Estimates for ideal, clean interfaces

| formula | theory | remark | work of separation [J/m²] |
|---|---|---|---|
| P63/mmc Re(10-10) on P4/mmm K2PdCl4(100) | ML-estimated r²SCAN+rVV10 | this method failed a lab check: work of separation | 0.56 |
| β′-NbRu(111)/cubic NaBr(100) interface | ML-estimated r²SCAN+rVV10 | this method failed a lab check: work of separation | 0.92 |
| P63/mmc Re(10-10) on P-3m1 PdTe2(0001) | ML-estimated r²SCAN+rVV10 | - | 2.32 |
| P-4m2 CdZnTe2(100) [zincblende (110)] on Fm-3m KBr(110) | ML-estimated r²SCAN+rVV10 | - | 0.48 |